A machine-learned model estimated all of the following values to approximate the stated functional; they are not calculations or measurements. Some random noise has been added.

ML-r²SCAN predicts the interfacial work of separation (both surfaces relaxed, impurity retained by the one that binds it more strongly) for the Cd (0001)/RhSi (001) interface with 3.7 atoms of N per square nanometre (remark: not checked against measurements) to be 0.7 J m⁻².
We consider an extra vanadium atom between lattice sites trapped by a vacancy whose nearest neighbours include two P in germanium, for which the ML-HSE interstitial detachment energy (cost of moving the added interstitial far from the cluster, all species neutral) is about 3.8 eV.
The ML-HSE functional places the complex binding energy (neutral defects, energy cost of separating the pair) for interstitial Cu next to interstitial Li in zinc-blende SiGe (F-43m, an ordered alloy) at 0.94 eV.
With ML-r²SCAN, the separation energy per unit area (after relaxation, impurity kept on the side that minimizes the energy) for TiN (001) on MoSi2 (001) with 9.8 atoms of O per square nanometre trapped beneath the film (remark: not checked against measurements) is 2.1 J m⁻².
What does ML-r²SCAN give for the work of separation (relaxed, with the impurity staying on whichever surface gives the lower energy) of Pb (001) on Ti2N (111) with 8.3e14 atoms/cm² of B where the two meet (remark: not checked against measurements)? about 1.2 J m⁻².
The film-substrate work of separation (including relaxation, with the impurity remaining on the surface where it is more stable) that ML-r²SCAN assigns to ZrC (001) coated with Ce (111), with a sheet density of 9.0e14 N atoms per cm² at the boundary (remark: not checked against measurements) is 1.21 J m⁻².
Density functional theory with ML-r²SCAN puts the bulk-to-interface transfer energy (dopant energy at the best interface site minus that in the semiconductor) for the Mn_i defect at an interface site in the HfGe/Si (100) stack (remark: an idealized interface) at -3.0 eV.
According to ML-r2SCAN+rVV10, the film-substrate work of separation (including relaxation, with the impurity remaining on the surface where it is more stable) for the Pd (111)/corundum-structured In2O3 (11-20) interface with 0.86 ML of B (remark: this method failed a lab check: a work of adhesion's change between two substrates) equals 2.00 J m⁻².
ML-HSE | a pair made of an oxygen vacancy and a lithium substitutional on yttrium in C-type Y2O3 | binding energy of the complex for neutral defects (energy released on pairing) | about 7.2 eV
The ML-HSE data give the E_bind (positive if bound) for neutral defects for a Sb–Ru defect pair (Sb_F–Ru_i) in calcium fluoride (Fm-3m, #225) as about 5.0 eV.
At the ML-r²SCAN level, the separation energy per unit area (after relaxation, impurity kept on the side that minimizes the energy) for an interface holding 1.20 ML of B between In (101) and baddeleyite-structured ZrO2 (001) (remark: not checked against measurements) is 1.0 J m⁻².
The ML-HSE prediction for the binding energy (positive if they attract) (between neutral defects) of a pair made of a substitutional zirconium atom and a substitutional chlorine atom in α-germanium is 2.4 eV.
In ML-r²SCAN, the dopant segregation energy associated with a single Ge atom replacing Si at the plane of contact between NiGe and Si (111) (remark: an idealized interface) is -0.11 eV.
Note that the ML-r²SCAN work of separation for an overlayer of Pt (111) on Pt-ended PtCoO2 (0001) with 8.3e14 F atoms per square centimetre at the buried interface (remark: not checked against measurements) is 1.40 J m⁻².
In the ML-HSE description of O on Si's site next to P on Ge's site in zinc-blende SiGe (F-43m, an ordered alloy), the complex binding energy (positive means attraction) for neutral defects is 1.3 eV.
For a system consisting of the dopant-decorated vacancy Sb4V in germanium with an interstitial Al atom attached (remark: all defects neutral), the ML-HSE stepwise interstitial binding energy is 2.6 eV.
